La$_{6}$GaNi$_{4}$Sn [Pm] was studied in ML-r2SCAN, where its B/G equals 3.82.

WOCl$_{4}$ [I4] was studied in ML-HSE06, where its refractive index equals 1.99.

Within ML-r2SCAN, Pd4Pt5Zn [P4/mmm] is found to have a volume-normalized absorption cross section of a small nanosphere in water (400–700 nm) of 13.9 μm²/μm³.

Within ML-r2SCAN+rVV10, against HSE06's band edges, Na in an interstitial position in Mg$_{2}$CdSe$_{3}$ [Cc] is found to have a deepest defect transition level, from the nearer of the VBM and CBM of 0.275 eV.

FeNbO$_{2}$F$_{4}$ [P1] was studied in ML-r2SCAN+U, where its spacing between the uppermost valence band and the next one of like spin equals 0.058 eV.

FeTiSnO6 [P42nm] was studied in ML-r2SCAN+U, where its bandwidth of spin-wave excitations equals 28 meV.

Mg$_{3}$Ag$_{2}$Al [P4/mmm] was studied in ML-r2SCAN, where its interband imaginary permittivity ε″ at 1.25 eV equals 41.8.

Ni$_{2}$Co$_{3}$Mg [Cmmm] was studied in ML-r2SCAN, where its dip reflectance equals 56.3 %.